compound, symmetry, method, result
SrClF3, P-6m2, ML-PBE0, estimated electronic band gap 5.5 eV
NiAl(110)/YVO4(110) (zircon type), -, ML-r2SCAN+rVV10 with HSE06 band edges, n-type SBH 0.3 eV